| formula | space group | case | functional | remark | result |
|---|---|---|---|---|---|
| F-43m SiGe(110) deposited on P63mc CdS(10-10) | - | - | ML-r2SCAN+rVV10 | this method failed a lab check | work of separation 1.07 J/m² |
| Co2NbAg | Fm-3m | paired Ag-on-Nb and Nb-on-Ag antisites, charge: 0 | ML-r²SCAN | - | energy to exchange two nearby atoms 1.01 eV |
| Co2Mn3Ga(PO4)6 | P1 | - | ML-r2SCAN+U | - | electron effective mass 1.67 electron masses |
| Zr3Al2Ir2PdRh2 | Cmmm | (010)-oriented surface | ML-r²SCAN | - | adsorption energy of H by r2SCAN -0.47 eV |